{"formula": "Sr3Os2Ge3", "sg": "Cmcm", "xc": "ML-r2SCAN meta-GGA", "lowest plasmon [eV]": 13.9}
{"formula": "RhAgScIn", "sg": "F-43m", "xc": "ML-r2SCAN meta-GGA", "lowest plasmon [eV]": 12.0}
{"formula": "La2Ni3RhP4", "sg": "P-4m2", "xc": "ML-r2SCAN meta-GGA", "lowest plasmon [eV]": 17.0}
{"formula": "Zr5N4", "sg": "R-3m", "xc": "ML-r2SCAN meta-GGA", "lowest plasmon [eV]": 15.2}
{"formula": "Ba7Ca5In14AgPt11", "sg": "Pm", "xc": "ML-r2SCAN meta-GGA", "lowest plasmon [eV]": 10.9}
{"formula": "Ba2CoPt", "sg": "P4/nmm", "xc": "ML-r2SCAN meta-GGA", "lowest plasmon [eV]": 7.6}
{"formula": "La13Mg4SiRh9", "sg": "Immm", "xc": "ML-r2SCAN meta-GGA", "lowest plasmon [eV]": 11.2}
{"formula": "Mg10Zn2Ga3CoRh2", "sg": "P4/mmm", "xc": "ML-r2SCAN meta-GGA", "lowest plasmon [eV]": 13.0}
{"formula": "Zr5GaSi3", "sg": "P63/mcm", "xc": "ML-r2SCAN meta-GGA", "lowest plasmon [eV]": 17.6}
{"formula": "Zr5GeAs2", "sg": "I4/mcm", "xc": "ML-r2SCAN meta-GGA", "lowest plasmon [eV]": 18.4}
{"formula": "Cu2Ga3", "sg": "C2", "xc": "ML-r2SCAN meta-GGA", "lowest plasmon [eV]": 14.5}
{"formula": "NaAuIn4", "sg": "Cmcm", "xc": "ML-r2SCAN meta-GGA", "lowest plasmon [eV]": 10.9}
{"formula": "YPt2Zn", "sg": "Amm2", "xc": "ML-r2SCAN meta-GGA", "lowest plasmon [eV]": 12.6}
{"formula": "TiTa4Se5", "sg": "P4/mmm", "xc": "ML-r2SCAN meta-GGA", "lowest plasmon [eV]": 21.6}
{"formula": "Nb14IrPd", "sg": "Cmmm", "xc": "ML-r2SCAN meta-GGA", "lowest plasmon [eV]": 11.3}
{"formula": "Zr3Ti6Al2CoRh16", "sg": "P3m1", "xc": "ML-r2SCAN meta-GGA", "lowest plasmon [eV]": 12.4}
{"formula": "Ca4Pd3", "sg": "R-3m", "xc": "ML-r2SCAN meta-GGA", "lowest plasmon [eV]": 9.0}
{"formula": "PtZn5", "sg": "I4/mcm", "xc": "ML-r2SCAN meta-GGA", "lowest plasmon [eV]": 13.8}
{"formula": "La15Y6HfZr5In18", "sg": "I4/mmm", "xc": "ML-r2SCAN meta-GGA", "lowest plasmon [eV]": 12.1}
{"formula": "Y2Ni2Ge2C", "sg": "C2/m", "xc": "ML-r2SCAN meta-GGA", "lowest plasmon [eV]": 16.3}
{"formula": "W5MnIr4", "sg": "P4/mmm", "xc": "ML-r2SCAN meta-GGA", "lowest plasmon [eV]": 15.9}
{"formula": "TaMoB", "sg": "Fmmm", "xc": "ML-r2SCAN meta-GGA", "lowest plasmon [eV]": 22.8}
{"formula": "Ti3Cr2Co", "sg": "P4/mmm", "xc": "ML-r2SCAN meta-GGA", "lowest plasmon [eV]": 11.7}
{"formula": "Sc3Al2V5Zn5", "sg": "Pm", "xc": "ML-r2SCAN meta-GGA", "lowest plasmon [eV]": 15.2}